Output of a DFT surrogate for materials that may not exist (not calculations):

Crystal & Space group & Method & Poisson ratio \\
\hline
monoclinic Al2CaBa2As4 & C2/m, no. 12 & ML-r2SCAN+rVV10 & 0.245 \\
monoclinic Mg7Sc3 & C2/m, no. 12 & ML-r2SCAN & 0.266 \\
monoclinic CrPd2Hf2 & C2/m, no. 12 & ML-r2SCAN & 0.348 \\
orthorhombic Ca5Ge3 & Pmn2_1, no. 31 & ML-r2SCAN & 0.223 \\
trigonal TiIn3C2S2 & P3m1, no. 156 & ML-r2SCAN & 0.281 \\
tetragonal YBGa5 & P4/mmm, no. 123 & ML-r2SCAN & 0.282 \\
trigonal OSe2 & P-3m1, no. 164 & ML-r2SCAN+rVV10 & 0.298 \\
triclinic SnTi3Ca4Ge4O20 & P-1, no. 2 & ML-r2SCAN & 0.288 \\
orthorhombic W3NbTa4 & Pmmm, no. 47 & ML-r2SCAN & 0.376 \\
MnVCuGa & F-43m & ML-r2SCAN & 0.305 \\
orthorhombic Co2Fe4Al4Zr2Si & Pca2_1, no. 29 & ML-r2SCAN & 0.263 \\
hexagonal AuNi4Ca & P-6m2, no. 187 & ML-r2SCAN & 0.298 \\
triclinic In3PdAg3O8 & P-1, no. 2 & ML-r2SCAN & 0.375 \\
cubic Sn3MgK4O12 & Im-3m, no. 229 & ML-r2SCAN & 0.283 \\
orthorhombic InPtSi2 & Cmce, no. 64 & ML-r2SCAN & 0.309 \\
hexagonal V2Rb3Cl9 & P6_3/mmc, no. 194 & ML-r2SCAN+U+rVV10 & 0.296 \\
cubic Sn2Ru & Fm-3m, no. 225 & ML-r2SCAN & 0.382 \\
tetragonal Sn3VLa & I4mm, no. 107 & ML-r2SCAN & 0.279 \\
EuIrSi3 & I4mm & ML-r2SCAN & 0.272 \\
tetragonal Ni3IrLa2Ge4 & P-4m2, no. 115 & ML-r2SCAN & 0.296 \\
hexagonal AuBiAs & P6_3/mmc, no. 194 & ML-r2SCAN & 0.389 \\
BaV3AgGe2 & C2/m & ML-r2SCAN & 0.277 \\
tetragonal AuNi3La2Ge4 & P-4m2, no. 115 & ML-r2SCAN & 0.298 \\
GeTi2O6 & C2 & ML-r2SCAN & 0.191 \\
tetragonal Au2Rh3Ru3La12 & P4/mmm, no. 123 & ML-r2SCAN & 0.366 \\
monoclinic Zn3Te2S & P2, no. 3 & ML-r2SCAN+rVV10 & 0.298 \\
Zr3CoAg5 & P-62m & ML-r2SCAN & 0.341 \\
monoclinic Ba5SeO4 & C2/m, no. 12 & ML-r2SCAN & 0.291 \\
monoclinic Bi3Al2La5Te4S4 & Cm, no. 8 & ML-r2SCAN+rVV10 & 0.275 \\
tetragonal SnOsPrN & P4/nmm, no. 129 & ML-r2SCAN & 0.327 \\
triclinic TaGaBaO5 & P-1, no. 2 & ML-r2SCAN & 0.284 \\
cubic Rh2Ir2GaMgYb2 & F-43m, no. 216 & ML-r2SCAN & 0.337 \\